| Compound | Space group | System | Method | Remark | Result |
|---|---|---|---|---|---|
| Cs4CaBr6 | No. 167 | - | ML-r2SCAN+rVV10 | - | hole mass 9.3 m_e |
| CdZn4Se4Te | No. 44 | Zr on the Te site, at the defect's most favorable μ limit | ML-r2SCAN with HSE06 band edges | further charges may be stable | formation energy with Fermi level in mid gap 2.80 eV |
| BaSr2CaSeSO2 | No. 161 | - | ML-r2SCAN+rVV10 | without LO-TO splitting | highest zone-center phonon frequency 408 cm-1 |
| Li3Sr2US6 | No. 12 | P on the S site | ML-hybrid DFT (HSE06) | further charges may be stable | transition level above valence band (0/-1) 1.33 eV |
| Ir (111) in contact with SrF2 (110) (fluorite structure) | - | - | ML-r2SCAN+rVV10 | this method failed a lab check | work of separation 0.52 J/m² |
| P2_1 Te2O5 (001) covered by F-43m ZnTe (111)B | - | - | ML-r2SCAN+rVV10 | this method failed a lab check | work of separation 0.74 J/m² |
| In0.125Al0.875As/AlAs0.6875Sb0.3125 on InP(001) | - | - | ML-HSE06+SOC | this method failed a lab check | hole barrier from the first layer into the second -0.25 eV |
| I-42d ZnGeP2 (110) on top of P-1 HfZrO4 (101) [baddeleyite (-101)] | - | - | ML-r2SCAN+rVV10 with HSE06 band edges | - | valence offset (film less substrate) 2.83 eV |
| LaIrS(210) slab | No. 198 | from the bulk band edges | ML-hybrid DFT (HSE06) | - | ionization energy 4.01 eV |
| V3Pt on a ZrO2 substrate, with 7 interfacial O atoms per nm² | - | - | ML-DFT (r2SCAN) | a learned potential made the glass; this method failed a lab check | effective work function 4.32 eV |
| I4/mcm CoSn2 (110)/Fm-3m CaO (100) stack | - | - | ML-r2SCAN+rVV10 with HSE06 band edges | this method failed a lab check | electron barrier 2.44 eV |
| Pt3Sn (111) contact to 1L-Bi2Se3 | - | - | ML-r2SCAN+rVV10 | - | unrelaxed work of separation 0.83 J/m² |
| RuO2/InAlAs2 (001) contact | - | - | ML-DFT (r2SCAN) | - | interface energy -3.39 J/m² |
| La (111) in contact with Ta-terminated TaN (0001) (tungsten carbide structure) | - | - | ML-r2SCAN+rVV10 | this method failed a lab check | work of separation 3.23 J/m² |
| Pm-3n Nb3Te(111) on F-43m ZnS(111)B, fit 4 | - | - | ML-r2SCAN+rVV10 with HSE06 band edges | this method failed a lab check | electron barrier 1.39 eV |
| TiSb/AlP (110) contact | - | - | ML-DFT (r2SCAN) | - | interface energy 0.84 J/m² |
| BaCa2(CO3)2F2 | Cmcm | F vacancy | ML-hybrid DFT (HSE06) | further charges may be stable | transition level above valence band (0/-1) 6.68 eV |
| TcAs3P2 | No. 1 | P-site vacancy | ML-r2SCAN with HSE06 band edges | further charges may be stable | transition level above valence band (0/-1) 0.53 eV |
| PdSO4 | C2/c | (111) surface, from the bulk band edges | ML-hybrid DFT (HSE06) | - | ionization energy 8.25 eV |
| CsMn2Fe2As2F7 | No. 149 | - | ML-r2SCAN and PBEsol+U | - | static dielectric constant 11.1 |
| β-Al0.5In0.25Ga1.25O3/β-Al1.25In0.5Ga0.25O3 heterojunction, pseudomorphic on β-Al0.75Ga1.25O3(001) | - | - | an ML model of a dielectric-dependent hybrid+SOC | this method failed a lab check | hole barrier from the first layer into the second 0.14 eV |
| Ca3Sc3AgS8 | No. 166 | - | ML-DFT (r2SCAN) | - | mean electron effective mass 0.62 m_e |
| Ti3Pt/diamond (110) contact | - | - | ML-DFT (r2SCAN) | - | interface energy 2.76 J/m² |
| Pb (001) in contact with BaWO4 (101) (scheelite structure) | - | - | ML-r2SCAN+rVV10 | this method failed a lab check | work of separation 0.29 J/m² |